1. Nb21Al3Cu2Ag7 (space group Fmmm): ML-r2SCAN estimated band gap with spin-orbit coupling 0.0 eV
2. C12H12CuN12 (space group C2/c): ML-HSE06 estimated band gap with spin-orbit coupling 3.6 eV
3. MnPdPtCu (space group Imm2): ML-r2SCAN estimated band gap with spin-orbit coupling 0.0 eV
4. MgPdMo2O8 (space group P42/mmc): ML-HSE06 estimated band gap with spin-orbit coupling 3.2 eV
5. Ho2Si2O7 (space group Pnma): ML-HSE06 (remark: 4f levels left out) estimated band gap with spin-orbit coupling 6.8 eV
6. Hf6OLi (space group P-31c): ML-r2SCAN estimated band gap with spin-orbit coupling 0.0 eV
7. Ga2MoAs2SO12 (space group P42nm): ML-r2SCAN estimated band gap with spin-orbit coupling 1.3 eV
8. Na3OF (space group Pm-3m): ML-HSE06 estimated band gap with spin-orbit coupling 3.4 eV